We used a machine-learned model to estimate what the named method would give for every value below; these are not calculations or measurements. Some random noise has been added.

For the pairing energy (neutral defects, > 0 is attractive) of Zn on the W site neighboring Si on the S site in 2H-tungsten(IV) sulfide, estimated HSE06 yields about 1.3 eV.
We report the estimated r²SCAN segregation energy (final minus initial energy as the dopant leaves the semiconductor interior for the best interface site) for one N atom in place of a host Ge atom in the interfacial region of Y/Ge(001) (remark: an idealized interface) as -4.3 eV.
The value we adopt for the estimated r²SCAN segregation energy (dopant energy at the best interface site minus that inside the semiconductor) of one Zn atom in an interstitial position placed at the Al-on-SiGe(001) interface (remark: an idealized interface) is -2.05 eV.
The attachment energy (one extra neutral interstitial joining a neutral cluster, positive if bound) for S at an interstitial site attached to the Mg2V cluster in diamond cubic Si (Fd-3m), according to estimated HSE06, is 4.50 eV.
The segregation energy (negative when the best interface site is more stable than a site inside the semiconductor) that estimated r²SCAN assigns to Sb at a site normally held by Si at the OsO$_2$/SiGe(001) interface (remark: an idealized interface) is -1.2 eV.
Evaluating the relaxed separation work for the interface between Ca(111) and B-terminated W$_2$B(001) (CuAl2 structure) containing an amount of Cl equivalent to 0.67 ML (remark: this method has passed no lab check, and failed one on pairs that react) with estimated r²SCAN+rVV10 gives 2.12 J/m^2.
